Surrogate-model predictions

We ran ML-HSE on the As-Sn pair (AsO–SnMg) in rock salt magnesia and found that its binding energy E<sub>b</sub> (positive if bound) for As<sub>O</sub> (q = +1) + Sn<sub>Mg</sub> (q = +2) ⇌ (As<sub>O</sub>-Sn<sub>Mg</sub>) (q = +3) is -0.44 eV.

When the Ca-Te pair (CaAl–TeO) in alpha-aluminium oxide is calculated with ML-estimated HSE, the binding energy E<sub>b</sub> (positive if bound) for Ca<sub>Al</sub> (q = -1) + Te<sub>O</sub> (q = +2) ⇌ (Ca<sub>Al</sub>-Te<sub>O</sub>) (q = +1) is 1.93 eV.

When the Sc-Te pair (ScHf–TeO) in hafnium zirconate in Pc, no. 7 (chemically ordered alloy) is calculated with estimated HSE, the binding energy E<sub>b</sub> (positive if bound) for neutral defects is 1.7 eV.

When the Ge-Be pair (Ge<sub>C</sub>–Be<sub>i</sub>) in zinc blende carborundum is calculated with estimated HSE, the binding energy E<sub>b</sub> (positive if bound) for neutral defects is 0.31 eV.